Crystal; Symmetry; System; Theory; Energy to exchange two nearby atoms [eV]
intermetallic SrZnIn; Pnma, #62; zinc–indium anti-site defect pair, charge: 0; ML-DFT (r2SCAN); 0.30
CaYCoAuC; P1; Y and Co on each other's sites, charge: 0; ML-DFT (r2SCAN); 3.15
intermetallic BaAlSn3; Cmcm, #63; tin–barium anti-site defect pair, charge: 0; ML-DFT (r2SCAN); 1.78
NbGa3B2; Pm; Nb and B on each other's sites, charge: 0; ML-DFT (r2SCAN); 4.00
intermetallic ZrPt3; P63/mmc, #194; platinum–zirconium anti-site defect pair, charge: 0; ML-DFT (r2SCAN); 3.84
BaMn2As2; P-3m1; Ba and Mn on each other's sites, charge: 0; ML-DFT (r2SCAN); 3.83
intermetallic Ca3Zr2Ga2Au4; I-43m, #217; gallium–gold anti-site defect pair, charge: 0; ML-DFT (r2SCAN); 0.49
barium palladium silicide (BaPd3Si2); C2/m, #12; palladium–barium anti-site defect pair, charge: 0; ML-DFT (r2SCAN); 3.41